Surrogate-model predictions

Compound & Space group & System & Method & Result \\
\hline
rutile (O$_2$Ti) & - & (La$_{Ti}$–Be$_{Ti}$) defect complex & ML-HSE06 hybrid DFT & binding energy (positive if they attract) (between neutral defects) 1.27 eV \\
diamond cubic Si & - & vanadium in an interstitial position complexed with phosphorus at a substitutional site & estimated HSE06 hybrid DFT & binding energy (positive if they attract) (P_Si(+1) + vanadium_i(0) + e⁻ → P_Si–vanadium_i(0)) 0.51 eV \\
beta-N$_4$Si$_3$ & P6$_3$/m, No. 176 & (Ti$_{Si}$–Ti$_{Si}$) defect complex & ML-HSE06 hybrid DFT & binding energy (positive if they attract) (between neutral defects) 0.09 eV \\
alpha-quartz SiO2 & P3221 & Zr on Si's site next to interstitial Cr & ML-predicted HSE06 hybrid DFT & binding energy (positive if they attract) (between neutral defects) 0.64 eV \\
bixbyite In2O3 & Ia-3 & S on O's site next to a vacancy of In & surrogate HSE06 hybrid DFT & binding energy (positive if they attract) (Fermi level at mid-gap) 5.26 eV \\
HfSiO4 & I41/amd & N on O's site next to P on Hf's site & ML-estimated HSE06 hybrid DFT & binding energy (positive if they attract) (N_O(+5) + P_Hf(+1) → N_O–P_Hf(+6)) -0.08 eV \\
orthorhombic HfO$_2$ & Pca2$_1$, No. 29 & (W$_{Hf}$–Mg$_{Hf}$) defect complex & ML-HSE06 hybrid DFT & binding energy (positive if they attract) (Mg_Hf(+1) + W_Hf(+2) → Mg_Hf–W_Hf(+3)) 0.18 eV \\
Ge-I & - & (Li$_{i}$–Cl$_{Ge}$) defect complex & ML-estimated HSE06 hybrid DFT & binding energy (positive if they attract) (between neutral defects) 1.01 eV \\